ML-r2SCAN gives tetragonal ZrCoRuSi$_{2}$ [I$\bar{4}$m2] a G-modulus of 110 GPa.